Neural-network predictions for real and hypothetical materials (not calculations).

[ML-r2SCAN] NiSn₂MnTe₆ (R3̄): plasma frequency = 1.9 eV
[ML-r²SCAN+rVV10] P21/c MoO2(010) on P42/mnm SiO2(110) (remark: this method failed a lab check): work of separation = 1.3 J/m²
[ML-r²SCAN+U and HSE06] AlFe₂NiO₅ (Ima2): static dielectric constant = 13
[ML-HSE06+D3] YAlTe2Se5 (P1): estimated band gap = 1.1 eV
[ML-r²SCAN+rVV10] LiV₂Se₄ (2L) (remark: this method failed a lab check): work of separation = 0.37 J/m²
[ML-r2SCAN] Ta₂Au₂C (P3̄m1), (101̄0) surface: work function = 4.5 eV
[ML-r²SCAN+rVV10] TaTe₂S (Cmcm): shear modulus = 22 GPa
[ML-r2SCAN] glassy IrPN (atomic ratio Ir:P:N = 21:4:75) (remark: a learned potential made the glass; the modulus is about 15% above a fully relaxed glass's): Young's modulus = 83 GPa
[ML-HSE06] Co(BrO4)2·6H2O (P-3m1), O vacancy (remark: further charges may be stable): transition level above valence band (0/-1) = 3.1 eV
[ML-r²SCAN+rVV10] Zn(0001) on Zr-ended SrZrO3(010) (orthorhombic perovskite structure) (remark: this method failed a lab check): work of separation = 0.8 J/m²
[ML-r2SCAN] Mg₆Sc₃Mn₂Ni₆Pd (Pmm2): plasma frequency = 3.3 eV
[ML-HSE06] K₆SrPb₃N₃Cl₁₉ (Pc), (110) surface, from the bulk band edges: ionization energy = 7.1 eV
[an ML model of a dielectric-dependent hybrid + spin-orbit coupling] interface of β-(InₓGa₁₋ₓ)₂O₃ (x = 0.25) with β-(InₓGa₁₋ₓ)₂O₃ (x = 0.125), strained to β-Al₀.₂₅Ga₁.₇₅O₃ (2̄01) (remark: this method failed a lab check): electron barrier from the first layer into the second = 0.1 eV
[ML-r2SCAN] Er₆Tl₄Ge₅O₂₅ (Cmm2): electron effective mass = 0.4 electron masses
[ML-r²SCAN+rVV10 with HSE06 band edges] single-layer PtS₂ contacted by VTe₂ (remark: this method failed a lab check): electron barrier = 0.7 eV
[ML-r²SCAN+rVV10] glassy SiC:H (37 at.% Si, 25 at.% C and 38 at.% H, 2.307 g/cm3) (remark: a learned potential made the glass): Young's modulus = 138 GPa